Learned estimates of DFT results for possibly hypothetical materials (not calculations)

Task: estimate the ML-r²SCAN result for Mg9PdCo2 [P4/mmm, No. 123].
Answer: ρλ along the worst axis 28.5 ×10⁻¹⁶ Ω m²

Task: estimate the ML-r²SCAN result for Ag3Ni6GaZn11 [P-1, No. 2].
Answer: ρλ along the worst axis 14.6 ×10⁻¹⁶ Ω m²